# A fitted model's guesses for known or invented materials (not calculations)

compound	space group	system	theory	remark	formation energy at the VBM for charge state 0 [eV]
Cu2MgSiSe3S	Cm	Ho at the Mg position (HoMg), in the growth that favours it most	ML-r2SCAN with HSE06 band edges	further charges may be stable	2.46
WTe2	P63/mmc	V on W's site, in the growth that favours it most	ML-r2SCAN+rVV10 with HSE06 band edges	further charges may be stable	0.66
In2O3	Ia-3	Ni at the In position (NiIn), in the growth that favours it most	ML-r2SCAN with HSE06 band edges	further charges may be stable	1.15
Ga2GeSe	I-42d	Fe on Ga's site, in the growth that favours it most	ML-r2SCAN with HSE06 band edges	further charges may be stable	1.80